formula, method, dens. [g/cm³]
amorphous Te19Ga28S53, an ML model of a learned potential, 3.79
a-Ge₀.₂₁Si₀.₇₉, an ML model of a learned potential, 4.04